Estimates for ideal, clean interfaces

Crystal, Method, Remark, Work of separation W_sep [J/m2]
CoGe2(111) grown on AlN(10-10), estimated r2SCAN+rVV10, this method failed a lab check: work of separation, 1.6